Machine-learning estimates, not calculations

Calculations on RuAl(110) on YSi(010) (CrB structure) with ML-estimated r²SCAN+rVV10 (remark: this method has passed no lab check, and failed one on pairs that react) yield a work of separation of 2.84 J/m².
Calculations on cubic Cr3Si (100) grown on tetragonal Ba2Nb5O9 (001) with ML-estimated r²SCAN+rVV10 yield a work of separation of 2.01 J/m².
With ML-estimated r²SCAN+rVV10, we obtain for hexagonal Mg (10-10) grown on orthorhombic Rb2PtS2 (013) (remark: this method failed a lab check: work of separation) a work of separation of 0.78 J/m².
Calculations on Pnma Cr3C(001) on P-3m1 Pr2O2Se(01-11) with ML-estimated r²SCAN+rVV10 (remark: this method failed a lab check: work of separation) yield a work of separation of 2.28 J/m².
With ML-estimated r²SCAN+rVV10, we obtain for tetragonal WSi2 (110) grown on cubic NdHg (111) a work of separation of 2.53 J/m².
With ML-estimated r²SCAN+rVV10, we obtain for Im-3m Ra(110) on P6/mmm LaGa2(10-11) a work of separation of 1.24 J/m².
Calculations on LiAlO2 (100) (γ-LiAlO2 type) with a Ni (001) overlayer with ML-estimated r²SCAN+rVV10 (remark: this method failed a lab check: a work of adhesion's change between two substrates) yield a work of separation of 0.96 J/m².
Calculations on orthorhombic BaMgF4 (010) grown on hexagonal InN (11-20) with ML-estimated r²SCAN+rVV10 yield a work of separation of 0.5 J/m².
Calculations on trigonal ZrTe2 (0001) grown on tetragonal BaS3 (001) with ML-estimated r²SCAN+rVV10 (remark: this method failed a lab check: work of separation) yield a work of separation of 0.19 J/m².
With ML-estimated r²SCAN+rVV10, we obtain for tetragonal CoSn2 (110) grown on rhombohedral NaInSe2 (01-12) (remark: this method failed a lab check: work of separation) a work of separation of 0.62 J/m².
Calculations on P4/mmm NbRu(110) on Pm-3m NdCd(100) with ML-estimated r²SCAN+rVV10 yield a work of separation of 3.26 J/m².
With ML-estimated r²SCAN+rVV10, we obtain for W (111) [Im-3m] grown on cubic HfO2 (110) (remark: this method failed a lab check: work of separation) a work of separation of 1.95 J/m².